Estimates, from a fitted model

# ML-estimated resistivity [μΩ cm]; ML-estimated thermal conductivity κ [W/(cm K)]
In8Ir2S 230 0.024
La0.65Lu0.35As 200 0.021
EuCoAsO 220 0.065
Ba3Rh4Ge4 120 0.050
DySiPt3 80 0.10
Ba3Si16Rh4 100 0.10
Lu0.04Yb0.96 32 0.014
Fe29Sm3Si4B10 160 0.09
hexagonal Ce0.7La0.3Pt3 (P63/mmc, no. 194) 90 0.062
LaNiSi3 34 0.26
Hg4Mn2Ba 130 0.068
CoGd2 150 0.048
Pr0.9Dy0.1 100 0.08